Machine-learning estimates, not calculations

ML-predicted r²SCAN gives P diffusing interstitially in zinc-blende ZnSe (singly negative) a migration barrier of 0.81 eV. estimated HSE06 predicts that S on O's site next to interstitial Cl in beta-Ga2O3 (space group C2/m) has an association energy for (S_O–Cl_i) (q = 0) formed from S_O (q = 0) + Cl_i (q = 0) (positive means attraction) of 0.18 eV. estimated HSE06 gives a nearest-neighbor Cr_i–Pt_Si pair in c-Si an association energy for (Pt_Si–Cr_i) (q = 0) formed from Pt_Si (q = -1) + Cr_i (q = +1) (positive means attraction) of 1.33 eV. surrogate HSE06 gives a nearest-neighbor Mo_Hf–F_O pair in monoclinic HfO2 (remark: shallow levels aren't counted) a double donor level (2+/1+) above Ev of 2.96 eV. estimated HSE06 gives a nearest-neighbor S_P–Cu_Ga pair in zinc-blende GaP (space group F-43m, #216) (remark: shallow levels aren't counted) an acceptor level (0/1-) above Ev of 0.39 eV. ML-predicted HSE06 gives a nearest-neighbor F_As–Cd_Al pair in B3 AlAs (remark: shallow levels aren't counted) a donor level (1+/0) above Ev of 1.31 eV. surrogate HSE06 predicts that a nearest-neighbor Cr_i–S_Ge pair in diamond-cubic Ge has an association energy for (S_Ge–Cr_i) (q = +1) formed from S_Ge (q = 0) + Cr_i (q = +1) (positive means attraction) of 1.27 eV. ML-HSE06 gives a nearest-neighbor F_i–Ba_Si pair in low quartz (SiO2) an association energy for (Ba_Si–F_i) (q = -2) formed from Ba_Si (q = -1) + F_i (q = -1) (positive means attraction) of 0.66 eV. ML-estimated HSE06 gives a nearest-neighbor Si_W–Li_W pair in 2H-WSe2 (space group P6_3/mmc, #194) an association energy for neutral pair from neutral constituents (positive means attraction) of 0.88 eV. estimated HSE06 gives a nearest-neighbor Ga_i–Y_Ga pair in alpha-GaN an association energy for neutral pair from neutral constituents (positive means attraction) of 0.36 eV. ML-predicted r²SCAN gives migration of the Te_N–Vac_N pair in β-Si3N4 (doubly positive) a migration barrier of 4.84 eV. estimated HSE06 gives a nearest-neighbor Co_i–C_N pair in sinoite (Si2N2O) an association energy for (C_N–Co_i) (q = +1) formed from C_N (q = 0) + Co_i (q = +1) (positive means attraction) of 1.22 eV.